Rough figures, taken from calculations and perturbed at random.

The approximate PBE0 functional places the binding energy (isolated defects minus complex) for V<sub>O</sub><sup>×</sup> + V<sub>O</sub><sup>×</sup> ⇌ (V<sub>O</sub>–V<sub>O</sub>)<sup>×</sup> for an oxygen divacancy in cubic Sc<sub>2</sub>O<sub>3</sub> at about -0.04 eV.
The binding energy (isolated defects minus complex) for C<sub>O</sub><sup>••</sup> + F<sub>O</sub><sup>•</sup> ⇌ (C<sub>O</sub>–F<sub>O</sub>)<sup>•••</sup> for a pair made of fluorine at the oxygen position and carbon at the oxygen position in alpha-Al<sub>2</sub>O<sub>3</sub> (R-3c), according to approximate DFT-r2SCAN, is about -0.1 eV.
Approximate DFT-HSE06 binding energy (isolated defects minus complex) for Hf<sub>In</sub><sup>•</sup> + V<sub>Ga</sub>′′ ⇌ (Hf<sub>In</sub>–V<sub>Ga</sub>)′ for a pair made of the gallium vacancy and hafnium at the indium position in ZnGaInO<sub>4</sub> (P2/m, ordered alloy) (remark: Hf_In–v_Ga can rearrange into a lower defect; v_Ga(-2) can rearrange into a lower defect; v_Ga can rearrange into a lower defect): about 1.01 eV.
For Al on Ga's site next to Li on Ga's site in wurtzite GaN (P63mc), approximate DFT-HSE06 gives the binding energy (isolated defects minus complex) for Al<sub>Ga</sub><sup>×</sup> + Li<sub>Ga</sub><sup>×</sup> ⇌ (Al<sub>Ga</sub>–Li<sub>Ga</sub>)<sup>×</sup> as -0.09 eV.
Here the binding energy (isolated defects minus complex) for Si<sub>Ga</sub><sup>•</sup> + V<sub>O</sub><sup>••</sup> ⇌ (Si<sub>Ga</sub>–V<sub>O</sub>)<sup>•••</sup> for a pair made of the oxygen vacancy and silicon at the gallium position in monoclinic Ga<sub>2</sub>O<sub>3</sub> (remark: Si_Ga–v_O(+3) has rearranged away from the named sites) is given by approximate DFT-r2SCAN as -0.08 eV.
Applied to As on Si's site next to interstitial O in α-quartz SiO2 (P3221), approximate DFT-HSE06 gives the binding energy (isolated defects minus complex) for p-type limit, E<sub>F</sub> = E<sub>v</sub> as -1.18 eV.
In the approximate DFT-r2SCAN description of Ge on Zr's site next to Sr on Zr's site in monoclinic ZrO2 (P21/c), the binding energy (isolated defects minus complex) for Ge<sub>Zr</sub><sup>×</sup> + Sr<sub>Zr</sub>′′ ⇌ (Ge<sub>Zr</sub>–Sr<sub>Zr</sub>)′′ is 0.79 eV.
For B on Ga's site next to Ca on Ga's site in wurtzite GaN (P63mc), the binding energy (isolated defects minus complex) for p-type limit, E<sub>F</sub> = E<sub>v</sub> expected from approximate DFT-HSE06 is 1.14 eV.
Here the binding energy (isolated defects minus complex) for Ge<sub>Al</sub>′ + Sc<sub>Al</sub><sup>×</sup> ⇌ (Ge<sub>Al</sub>–Sc<sub>Al</sub>)′ for a pair made of scandium at the aluminum position and germanium at the aluminum position in AlN is given by approximate PBE0 as 0.04 eV.
Checked the approximate DFT-HSE06 binding energy (isolated defects minus complex) for E<sub>F</sub> = E<sub>v</sub> + E<sub>g</sub>/2 for a pair made of a carbon self-interstitial and scandium at the silicon position in 4H-SiC and got about 0.9 eV.
Approximate DFT-r2SCAN | a pair made of zinc at the gallium position and carbon at the oxygen position in β-Ga<sub>2</sub>O<sub>3</sub> (C2/m) | binding energy (isolated defects minus complex) for C<sub>O</sub><sup>••••</sup> + Zn<sub>Ga</sub>′ ⇌ (C<sub>O</sub>–Zn<sub>Ga</sub>)<sup>•••</sup> | 2.5 eV
Based on approximate DFT-HSE06, the binding energy (isolated defects minus complex) for As<sub>Si</sub>′ + H<sub>i</sub><sup>•</sup> ⇌ (As<sub>Si</sub>–H<sub>i</sub>)<sup>×</sup> for a pair made of the hydrogen interstitial and arsenic at the silicon position in quartz (SiO<sub>2</sub>) (P3<sub>2</sub>21) is estimated at 3.12 eV.
